At the ML-r2SCAN+rVV10 level, hexagonal TaSi2(0001) deposited on tetragonal Ca3BN3(110) (remark: this method failed a lab check) shows a work of separation W_sep of 1.73 J m-2.

According to ML-r2SCAN+rVV10, hexagonal SrIn2P2(0001) deposited on cubic ZnSe(111)A (remark: this method failed a lab check) has a work of separation W_sep of 1.20 J m-2.

At the ML-r2SCAN+rVV10 level, Fm-3m ScSb(100) on Cmc21 Zn2PN3(100) (remark: this method failed a lab check) shows a work of separation W_sep of 1.00 J m-2.

At the ML-r2SCAN+rVV10 level, orthorhombic NiSi(111) deposited on orthorhombic TiSi(110), coincidence cell 3 (remark: this method failed a lab check) shows a work of separation W_sep of 3.25 J m-2.